Machine-learning estimates, not calculations

monoclinic TaS3 (10-1)/hexagonal Zr (10-10) junction by ML-r²SCAN+rVV10 -> work of separation (WoS) 3.8 J/m2
hexagonal MgB2 (10-10)/α-Mg3Sb2 (0001) junction by ML-r²SCAN+rVV10 (remark: this method failed a lab check: work of separation) -> work of separation (WoS) 1.9 J/m2
tetragonal TiH2 (101)/hexagonal CdSe (10-10) junction by ML-r²SCAN+rVV10 (remark: this method failed a lab check: work of separation) -> work of separation (WoS) 0.8 J/m2
tetragonal Ta2B (101)/tetragonal TeO2 (101) junction by ML-r²SCAN+rVV10 (remark: this method failed a lab check: work of separation) -> work of separation (WoS) 4.1 J/m2
D03 LaMg3 (100)/monoclinic Ta2Te3 (20-1) junction by ML-r²SCAN+rVV10 -> work of separation (WoS) 1.3 J/m2
Al (001)/Bi2O3 (−101) by ML-r²SCAN+rVV10 (remark: this method failed a lab check: a work of adhesion's change between two substrates) -> interfacial cleavage energy 1.1 J/m2
cubic VH2 (111)/tetragonal Nb5Ge3 (101) junction by ML-r²SCAN+rVV10 -> work of separation (WoS) 2.8 J/m2
L10 MnPt (101)/PbFCl-type CaHBr (001) junction by ML-r²SCAN+rVV10 (remark: this method failed a lab check: work of separation) -> work of separation (WoS) 0.3 J/m2
CuAu(101) on Y2SiO5(001) (X2 oxyorthosilicate structure) by ML-r²SCAN+rVV10 (remark: this method failed a lab check: a work of adhesion's change between two substrates) -> interfacial cleavage energy 0.9 J/m2
monoclinic Ni3Sn4 (001)/cubic CsAu (110) junction by ML-r²SCAN+rVV10 (remark: this method failed a lab check: work of separation) -> work of separation (WoS) 0.9 J/m2
P-3m1 CaZn2As2(10-11) on P-3m1 La2O2S(01-11) by ML-r²SCAN+rVV10 -> work of separation (WoS) 1.2 J/m2
R-3m Ti8C5(01-12) on Pna21 BiInO3(110) by ML-r²SCAN+rVV10 (remark: this method failed a lab check: work of separation) -> work of separation (WoS) 2.4 J/m2
tetragonal CoGa3 (100)/trigonal CaMg2Sb2 (10-11) junction by ML-r²SCAN+rVV10 (remark: this method failed a lab check: work of separation) -> work of separation (WoS) 1 J/m2
fcc Au (100)/orthorhombic CoB (110) junction by ML-r²SCAN+rVV10 -> work of separation (WoS) 2.9 J/m2
bcc Nb (110)/rhombohedral Ba2NF (01-12) junction by ML-r²SCAN+rVV10 (remark: this method failed a lab check: work of separation) -> work of separation (WoS) 0.6 J/m2
P4/mmm SrNb4O6(001) on P4/nmm BiOI(001) by ML-r²SCAN+rVV10 (remark: this method failed a lab check: work of separation) -> work of separation (WoS) 1 J/m2